Rough figures, taken from calculations and perturbed at random.

When the F_O-Nb_Hf associate in baddeleyite-type HfO2 (remark: some electrons of F_O–Nb_Hf(-3) may be the host's own) is treated with approximate HSE06, the transition level ε(3-/0) measured from the VBM is about 5.3 eV.
At the approximate r²SCAN level, the migration energy (Em) for three-dimensional transport for diffusion of interstitial Cu in InP (F-43m, zinc-blende, charge state +1) is 0.7 eV.
Question: For the interface between the GaP film and the Si(001) substrate, what is the conduction band step from Si to GaP in approximate HSE06? Answer: about 0.38 eV.
Checked the approximate HSE06 + spin-orbit coupling valence band step from Al0.5625Ga0.4375Sb to InAs for the InAs/Ga0.4375Al0.5625Sb interface, pseudomorphic on InAs(001) and got about -0.1 eV.
Evaluating the φBn for Ge(111) with a NbB overlayer (remark: this method failed its lab check) with approximate r²SCAN with HSE06 band edges gives 0.6 eV.
Based on approximate HSE06, the metastable transition level ε(6-/5-) measured down from the CBM for B on Be's site next to Li on Be's site in wurtzite BeO (P63mc) (remark: B_Be–Li_Be(-6) can rearrange into a lower defect; some electrons of B_Be–Li_Be(-6) may be the host's own; B_Be–Li_Be(-6) may not be converged) is estimated at 0.88 eV.
In this work, the transition level ε(0/1+) measured from the VBM for the N_Ge-H_i associate in diamond-cubic Ge (Fd-3m) (remark: at or just beyond a band edge in HSE06) at the approximate r²SCAN level is -0.30 eV.
The approximate r²SCAN number for the three-dimensional diffusion barrier (upper limit) of Br migration by the interstitial mechanism in GaN (P63mc, wurtzite, charge +1) (remark: In r2SCAN a form with the displaced host atom further from the guest, or the host further rearranged, lies up to 0.2 eV below the lowest compact form) is 1.89 eV.
Approximate r²SCAN puts the segregation energy normalised per defect for a Σ9(114) grain boundary in Cu with substitutional S at the loose site at about -0.3 eV.
With exchange and correlation described by approximate HSE06, the binding energy of the complex (positive = bound) for neutral defects for Zn on In's site next to a vacancy of O in bixbyite In2O3 (Ia-3) is about 3.19 eV.
Note on the GaSb0.1875As0.8125/Cd0.4375Zn0.5625S interface, pseudomorphic on Ge(110) (remark: this method failed a lab check: barrier for electrons): conduction band step from GaAs0.8125Sb0.1875 to Zn0.5625Cd0.4375S with approximate HSE06 + spin-orbit coupling is -0.09 eV.
As for B in place of Ga or In at the interface of In0.25Ga0.75N on GaN(0001) (0.71×10¹⁴ per cm²), the band offset shift (In0.25Ga0.75N − GaN) with approximate r²SCAN comes out at about 0.1 eV.
